Surrogate-model predictions

Pd_i^+1 in HfO2 (polar orthorhombic) was studied in ML-predicted r2SCAN, where its kinetic barrier to long-range diffusion equals 1.7 eV.